These calculated values have been blurred a little, so none is exact

| compound | system | theory | result |
|---|---|---|---|
| 4H-SiC | C interstitial as a nearest neighbour of a single P atom replacing Si | approximate HSE06 | binding energy of the complex formed via P_Si(+1) + C_i(-1) → P_Si–C_i(0) 1.47 eV |
| polar orthorhombic HfO2 | Si on the Hf site next to an O vacancy | approximate HSE06 | binding energy of the pair in charge state -2 0.66 eV |